Calculated results with some random noise added

Q: What does approximate HSE give for the C–C complex (C_O–C_O) in orthorhombic HfO₂ (Pca2₁) (remark: a level of C_O–C_O may be missing)?
A: The transition level above valence band (0/-1) is 4.06 eV.